# Predictions of a model fitted to DFT

Compound; Symmetry; System; Functional; Remark; Result
AuZr/amorphous alumina interface, with 2 interfacial O atoms per nm²; -; -; ML-r2SCAN; "a learned potential made the glass; this method failed a lab check"; EWF 3.89 eV
V2CF; P-3m1, no. 164; -; ML-r2SCAN; -; resistivity ρ at 300 K 52 μΩ-cm
zirconium trisulfide monolayer supported on ruthenium aluminide (110); -; -; ML-r2SCAN+rVV10; -; unrelaxed work of adhesion 3.35 J/m^2
germanium monosulfide monolayer supported on niobium(110); -; -; ML-r2SCAN+rVV10 with HSE06 band edges; this method failed a lab check; Schottky barrier to the conduction band 1.14 eV
SiAsTe3; R-3; N on Te's site; ML-r2SCAN+rVV10 with HSE06 band edges; further charges may be stable; (0/-) level relative to the valence band maximum 0.00 eV
Ti7MoCN7; P-6m2, no. 187; -; ML-r2SCAN; -; E_form -1.66 eV atom⁻¹
Ni8Rh6Zn; P-1, no. 2; -; ML-r2SCAN; -; estimated VBM–CBM gap 0.00 eV
C14H18F2N6O6; P-1, no. 2; -; ML-r2SCAN+rVV10; -; modulus of elasticity in shear 7.1 GPa
Na17Lu2Pa3As4O32; C2/m, no. 12; -; ML-r2SCAN; -; CBM effective mass 8.0 m_e
monolayer MoSe2 on Ni(111); -; -; ML-r2SCAN+rVV10 with HSE06 band edges; this method failed a lab check; Schottky barrier to the conduction band 0.82 eV
Pd4Ir7Ge6; Im-3m; (211) surface; ML-r2SCAN; -; work function Φ 4.85 eV
La15Se6I6N5; C2/c, no. 15; -; ML-r2SCAN+rVV10; -; bulk modulus B0 56 GPa